Estimated by a model fitted to DFT

Crystal  Method  Work of separation per unit area [J m-2]
P6₃/mmc Be(101̄1)/Pm3̄m Ti₃InN(100)  surrogate r²SCAN+rVV10  3.11